Learned estimates of DFT results for possibly hypothetical materials.

At the ML-r2SCAN+rVV10 level, amorphous Zr$_{0.63}$La$_{0.3}$Y$_{0.07}$O$_{1.815}$ (remark: a learned potential made the glass) shows a formation energy per atom of -3.73 eV per atom.